Predictions of a model fitted to DFT for possibly hypothetical materials (not calculations).

compound & symmetry & theory & refractive index at 589 nm (along c) \\
\hline
tetragonal LiEu(WO4)2 & P-4n2 & ML-r2SCAN shifted to the HSE06 gap & 1.99 \\
orthorhombic NbOF4 & P212121 & ML-r2SCAN+rVV10 shifted to the HSE06 gap & 1.67 \\
tetragonal Li2HgGeO4 & I-42m & ML-r2SCAN+rVV10 shifted to the HSE06 gap & 1.98 \\
rhombohedral manganese aluminum bromide (Mn3AlBr8) & R-3m & ML-r2SCAN+U+rVV10 shifted to the HSE06 gap & 1.95 \\